Surrogate-model predictions

* InGaZnO4 (space group P2/m), Li on Zn's site next to Ta on Ga's site, an ordered alloy: surrogate HSE06 hybrid DFT pairing energy for neutral pair from neutral constituents (positive = bound) 3.26 eV
* c-boron nitride, Lu_B–Si_B: surrogate HSE06 hybrid DFT (remark: shallow levels aren't counted) charge-state transition level (+1/+2) referenced to the VBM 0.01 eV
* In2O3 (space group Ia-3), N migration by the interstitial mechanism, bixbyite, charge +1: estimated r2SCAN meta-GGA migration barrier 1.72 eV
* rhombohedral LaAlO3 (space group R-3c), K on La's site next to Re on Al's site: ML-HSE06 hybrid DFT pairing energy for K_La′′ + Re_Al^{•} → (K_La–Re_Al)′ (positive = bound) 0.49 eV
* cuprite cuprous oxide, diffusion of interstitial Sb, q = +3: surrogate r2SCAN meta-GGA migration barrier 0.84 eV
* cubic diamond (carbon), As_C–Pd_C: ML-HSE06 hybrid DFT pairing energy for neutral pair from neutral constituents (positive = bound) 3.83 eV
* diamond cubic Si (space group Fd-3m), interstitial Cl next to interstitial vanadium (V, which isn't a vacancy): estimated HSE06 hybrid DFT pairing energy for Fermi energy at mid-gap (positive = bound) 0.67 eV
* monoclinic zirconia (space group P2_1/c, no. 14), Be_Zr–P_O: ML-predicted HSE06 hybrid DFT pairing energy for Fermi level at the host's own trapped hole's level (positive = bound) 3.12 eV
* monoclinic HfO2 (space group P21/c), Re on Hf's site next to Sr on Hf's site: surrogate HSE06 hybrid DFT pairing energy for Re_Hf′′ + Sr_Hf′′ → (Re_Hf–Sr_Hf)′′′′ (positive = bound) -0.73 eV
* rhombohedral yttrium oxyfluoride, diffusion of interstitial Ca, q = +2: estimated r2SCAN meta-GGA migration barrier 1.89 eV
* hexagonal gallium nitride, Re_Ga–Be_i: ML-HSE06 hybrid DFT pairing energy for Re_Ga′ + Be_i^{••} → (Re_Ga–Be_i)^{•} (positive = bound) 1.72 eV
* ordered zincblende Si0.5Ge0.5, diffusion of interstitial Cd, q = +2: estimated HSE06 hybrid DFT migration barrier 0.6 eV